These calculated values have been blurred a little, so none is exact

bixbyite In2O3 in Ia-3, Be at an In site
functional: approximate HSE06
0/-1 thermodynamic level (from VBM): 1.22 eV

monoclinic ZrO2, single O vacancy next to the N_O substitutional defect
functional: approximate HSE06
transition level below conduction band (+4/+1): 3.48 eV

wurtzite GaN, Sn-on-Ga substitution next to interstitial F
functional: approximate HSE06
+1/0 ionization level above the VBM: -0.13 eV

wurtzite AlN in P63mc, C on N's site next to a vacancy of Al
functional: approximate HSE06
remark: C_N–v_Al(-4) may not be converged; C_N–v_Al can rearrange into a lower defect; v_Al can rearrange into a lower defect
fixed-charge binding energy (q = -4): -2.31 eV